Surrogate-model predictions

monoclinic HfO2 in P21/c, B on Hf's site next to W on Hf's site
functional: ML-predicted HSE06
remark: shallow levels aren't counted
Ec − ε(2+/+): 5.15 eV

4H-SiC in P6_3mc, #186, S_C-Ag_C complex
functional: ML-predicted HSE06
remark: shallow levels aren't counted
Ec − ε(2+/+): 2.45 eV